Throughout this document, values are a machine-learned model's estimates of what the named functional would produce, not calculations or measurements. Some random noise has been added.

This section concerns the Zn_i defect at the interface that Si(001) forms with ZrVSi (remark: an idealized interface), whose interface segregation energy in estimated r2SCAN is -0.6 eV.
When substitutional Bi at the junction of ScPt3 and Si(001) (remark: an idealized interface) is treated with estimated r2SCAN, the dopant segregation energy (positive if the dopant prefers the semiconductor interior to every interface site) is about -0.9 eV.
Checked the estimated r2SCAN segregation energy (final minus initial energy as the dopant leaves the semiconductor interior for the best interface site) for C on the Ge sublattice in the interfacial region of Zr3Si2/Ge(110) (remark: an idealized interface) and got -0.97 eV.
The predicted segregation energy (energy change on moving the dopant from inside the semiconductor to its most stable interface site) for Zn on the Si sublattice at the boundary between SiGe(001) and a film of MoB (remark: an idealized interface), using estimated r2SCAN, is -1.2 eV.
Result for substitutional B in the interfacial region of Li/Ge(110) (remark: an idealized interface), estimated r2SCAN level, interfacial segregation energy (energy at the preferred interface site, taking the semiconductor interior as zero): -0.9 eV.
Note that the estimated r2SCAN interface segregation energy for one Au atom in an interstitial position at the boundary between Ge(111) and a film of Zr2Si (remark: an idealized interface) is -2.8 eV.
